Estimated by a model fitted to DFT

monoclinic MoO2(010) on a hexagonal WC(10-10) substrate was studied in ML-predicted r²SCAN+rVV10, where its work of separation (WoS) equals 1.45 J m-2. Within ML-predicted r²SCAN+rVV10, Imm2 Cu2SnTe3(010) on Fd-3m MgCu2(110) is found to have a work of separation (WoS) of 1.63 J m-2. cubic SrPd2(100) on a bcc Mo(110) substrate was studied in ML-predicted r²SCAN+rVV10, where its work of separation (WoS) equals 3.04 J m-2. P6422 TaSi2(0001) on F-43m AlAs(100) was studied in ML-predicted r²SCAN+rVV10 (remark: this method failed a lab check: work of separation), where its work of separation (WoS) equals 2.03 J m-2. tetragonal Ni2B(110) on a cubic ZrO2(111) substrate was studied in ML-predicted r²SCAN+rVV10 (remark: this method failed a lab check: work of separation), where its work of separation (WoS) equals 1.65 J m-2. cubic CoSi2(111) on a cubic BP(110) substrate was studied in ML-predicted r²SCAN+rVV10 (remark: this method failed a lab check: work of separation), where its work of separation (WoS) equals 2.22 J m-2. Within ML-predicted r²SCAN+rVV10, trigonal Ta2C(0001) on a cubic ZrRu(100) substrate is found to have a work of separation (WoS) of 5.48 J m-2. Within ML-predicted r²SCAN+rVV10, marcasite-type CuSe2(101) on an antifluorite Ir2P(100) substrate is found to have a work of separation (WoS) of 2.96 J m-2.